Estimates, from a fitted model

Each compound, then its ML-estimated heat conductivity [W/(m K)]
rhombohedral Sc0.93Yb0.07BO3 (R-3c, No. 167): 15.8
Zr0.74Y0.26O1.926: 2.41
AgCaF3: 1.54
LiY0.9Nd0.1H4: 3.23
monoclinic Li2SiS3 (C2/c, No. 15): 3.71
HfCuMoO: 16.0
BaGe3In: 20.4
Na0.5GeBa0.7Pb1.05S4: 0.55